Estimates, from a fitted model

For each compound: ML-estimated static dielectric constant; ML-estimated volume per atom V₀ [Å³]
ErTiSbO6 19.1, 12.18
NiSnO$_2$ 14.2, 13.86
Sb$_{1.88}$Te$_3$Bi$_{0.12}$ 199, 32.0
Sn$_{0.98}$Ge$_{0.02}$O$_2$ 12.7, 11.75
CaBa(SO$_4$)$_2$ (space group I4$_1$/a) 9.1, 13.43
KSiNO 7.9, 13.78
Ca$_4$LaSb$_3$O$_{10}$ 12.3, 16.52
Rb$_7$Sc$_2$Cl$_{13}$ 6.5, 32.1